Approximate values: calculated results with some random noise added.

Within approximate r2SCAN, the grain boundary segregation free energy for Cl in Ag at 900 K comes to about -0.43 eV.
Within approximate r2SCAN, the donor level (1+/0) above Ev for a substitutional As impurity next to a substitutional C impurity in germanium-I comes to about 0.1 eV.
We report the approximate r²SCAN+rVV10 with HSE06 band edges valence band step from MoSeS to PdSe2 for 1L-MoSeS/1L-PdSe2 (remark: this method failed a lab check: barrier for holes) as -0.21 eV.
Approximate HSE06 predicts the binding energy (energy released on pairing) for neutral pair from neutral constituents for vanadium replacing Si next to F in an interstitial position in 4H-silicon carbide to be about 2.4 eV.
In the approximate HSE06 description of Zn replacing Ga next to the P vacancy in 3C-gallium phosphide (remark: v_P can rearrange into a lower defect), the binding energy (energy released on pairing) for neutral pair from neutral constituents is about 2.47 eV.
For the conduction band step from Bi2Te2Se to PtSe2 for PtSe2 on Bi2Te2Se, the approximate r²SCAN+rVV10 with HSE06 band edges value is about 1.36 eV.
Next is a substitutional Zn impurity next to Na in an interstitial position in diamond cubic silicon, where approximate HSE06 puts the binding energy (energy released on pairing) for neutral pair from neutral constituents at about 2.06 eV.
For an In0.1875Al0.375Ga0.4375As/GaAs heterostructure on a (001) GaAs substrate, we find the approximate HSE06 with spin–orbit coupling conduction band step from In0.1875Al0.375Ga0.4375As to GaAs to be -0.09 eV.
When Br as an interstitial at the interface of Si on Si0.75Ge0.25(001) (1.66×10¹⁴ per cm²) (remark: the alloy is an ordered stand-in) is treated with approximate HSE06, the segregation energy relative to bulk silicon is 0.02 eV.
Within the approximate HSE06 approximation, the binding energy (energy released on pairing) for (Ga_Hf-Y_Hf)²⁺ formed from Ga_Hf¹⁺ + Y_Hf¹⁺ for Ga on Hf's site next to Y on Hf's site in HfZrO4 (Pc, an ordered alloy) (remark: the host may rearrange around Ga_Hf–Y_Hf(+2); the host may rearrange around Ga_Hf(+1); the host may rearrange around Y_Hf(+1)) takes the value 1.01 eV.
The approximate r2SCAN functional places the energy of segregation to the interface from within InP for Be in place of Al or In at the interface of In0.5Al0.5As on InP(001) (1.43×10¹⁴ per cm²) at about -0.1 eV.
For the n-SBH of PrPt2(110) (Fd-3m) on LaAsTe(001) (Pnma) (remark: this method failed a lab check: a barrier's change between two metals on one substrate; 4f levels left out), approximate r²SCAN+rVV10 with HSE06 band edges yields about -0.22 eV.
Approximate r²SCAN+rVV10 predicts the ideal work of separation (unrelaxed) for monolayer MoSSe (Se side down) on As(01-12) to be about 0.6 J m-2.
Our approximate r2SCAN estimate of the energy of segregation to the interface from within In0.5Ga0.5As for tin substituted for gallium or indium at the interface between In0.5Ga0.5As and the InP(001) substrate (areal density 0.72 × 10¹⁴ cm⁻²) is 0.08 eV.
Within approximate r²SCAN with HSE06 band edges, the n-SBH for a Ru contact on α-Ga2O3(11-20) (remark: this method failed its lab check) comes to 0.96 eV.
Turning to an Al0.8125Ga0.1875As/AlAs0.625P0.375 heterostructure on a (110) GaAs substrate, the approximate HSE06 with spin–orbit coupling conduction band step from Al0.8125Ga0.1875As to AlAs0.625P0.375 amounts to about -0.1 eV.
Density functional theory with approximate r2SCAN puts the barrier to long-range migration in three dimensions for diffusion of interstitial Au in bixbyite scandium oxide (No. 206, q = -1) (remark: In r2SCAN a form with the displaced host atom further from the guest, or the host further rearranged, lies up to 0.8 eV below the lowest compact form) at about 1.26 eV.
